Estimates, from a fitted model

compound | ML-estimated incompressibility [gigapascals]
Zr0.95Ti0.05Si2 133
FeF8 (space group C2/m) 10.7
Ca<sub>5</sub>Sn<sub>3</sub> 38.8
CaDy<sub>2</sub>Te<sub>4</sub> 41.6
Ag<sub>4</sub>Si<sub>5</sub> 91
LiK<sub>3</sub>(RhO<sub>3</sub>)<sub>2</sub> 51
NiMoC<sub>2</sub> 272
TlLaEuH<sub>2</sub>O<sub>2</sub> (space group I4/mmm, tetragonal) 47.9